Properties predicted by machine learning for possibly hypothetical materials (not simulated directly).

At the ML-r2SCAN+rVV10 level, two-layer PSe2 (remark: this method failed a lab check) shows a work of separation of 0.276 J/m².